Approximate values: calculated results with some random noise added.

For the transition level above valence band (+1/0) of Y on La's site in hexagonal La2O3 (P-3m1), approximate PBE0 yields about 1.0 eV.
This section concerns a defect pair of a Mg-on-In substitution and a Si-on-In substitution in cubic indium sesquioxide, whose transition level above valence band (+1/0) in approximate PBE0 is about 0.96 eV.
The approximate r²SCAN transition level above valence band (-1/-2) for a defect pair of a Cl-on-Se substitution and a W vacancy defect in 2H-tungsten(IV) selenide is 0.19 eV.
Entry for C on Al's site next to Ga on Al's site in alpha-Al2O3 (R-3c) (remark: C_Al–Ga_Al(-1) has rearranged away from the named sites): approximate r²SCAN transition level above valence band (+1/-1) = about 4.0 eV.
The predicted transition level above valence band (0/-2) for a defect pair of a Mg-on-Hf substitution and a Ti-on-Hf substitution in hafnium zirconate (HfZrO4) (No. 7, long-range-ordered alloy), using approximate PBE0, is about 1.57 eV.
With exchange and correlation described by approximate PBE0, the transition level above valence band (0/-2) for a defect pair of an Al-on-Si substitution and the H interstitial in disilicon dinitride oxide (Si2N2O) (No. 36) is 5.2 eV.
What does approximate r²SCAN give for the transition level above valence band (+1/0) of Nb on Zr's site next to a vacancy of Zr in monoclinic ZrO2 (P21/c) (remark: the host may rearrange around Nb_Zr–v_Zr(+1); the host may rearrange around Nb_Zr–v_Zr(0))? about 0.6 eV.
System: Sc on Hf's site next to interstitial Li in monoclinic HfO2 (P21/c) (remark: some electrons of Sc_Hf–Li_i(-1) may be the host's own); functional: approximate HSE06; transition level above valence band (0/-1): about 5.81 eV.
What does approximate HSE06 give for the transition level above valence band (+2/0) of a defect pair of a B-on-Mg substitution and the H interstitial in magnesia (MgO) (No. 225)? 3.5 eV.
Note that the approximate HSE06 transition level above valence band (0/-1) for a defect pair of a C-on-N substitution and a S-on-N substitution in wurtzite aluminium nitride (remark: at or just beyond a band edge in HSE06) is about 5.54 eV.
Result for a defect pair of a Si-on-B substitution and a B vacancy defect in h-boron nitride (No. 194) (remark: Si_B–v_B(+1) has rearranged away from the named sites), approximate r²SCAN level, transition level above valence band (+1/0): 0.62 eV.
Based on approximate HSE06, the transition level above valence band (+1/0) for a defect pair of a B-on-Mg substitution and an O vacancy defect in B1 magnesia (remark: B_Mg–v_O can rearrange into a lower defect) is estimated at 5.06 eV.
The approximate r²SCAN result for the transition level above valence band (+2/+1) of a defect pair of a Si-on-Hf antisite defect and the H interstitial in hafnium orthosilicate (HfSiO4) (No. 141) is about -0.6 eV.
In the case of Al on Ga's site next to interstitial O in InGaZnO4 (P2/m, an ordered alloy), the transition level above valence band (+1/0) from approximate PBE0 is about 0.99 eV.
Within approximate PBE0, the transition level above valence band (-2/-3) for a vacancy of Hf next to a vacancy of O in HfZrO4 (Pc, an ordered alloy) comes to about 5.35 eV.
We report the approximate r²SCAN transition level above valence band (0/-1) for a defect pair of an Al-on-Si substitution and a Zr-on-Si substitution in low quartz (silicon dioxide) as about 0.91 eV.
The approximate HSE06 number for the transition level above valence band (0/-1) of a defect pair of a La-on-Hf substitution and a Sr-on-Hf substitution in monoclinic hafnium dioxide (No. 14) (remark: the host may rearrange around La_Hf–Sr_Hf(0); the host may rearrange around La_Hf–Sr_Hf(-1)) is 0.36 eV.
For reference, the approximate PBE0 transition level above valence band (0/-1) for a defect pair of a Ba-on-Hf substitution and a Sn-on-Hf substitution in monoclinic hafnium dioxide (remark: the host may rearrange around Ba_Hf–Sn_Hf(0)) is 2.5 eV.
